Surrogate-model predictions

According to surrogate r2SCAN+rVV10, Fm-3m Co2MnSn(111) on P63/mmc Ru(10-10) has an interface separation energy of 4.8 J/m². At the surrogate r2SCAN+rVV10 level, a film of SiC(110) [F-43m] on Cu2CdSiTe4(110) [I-42m] shows an interface separation energy of 1.1 J/m².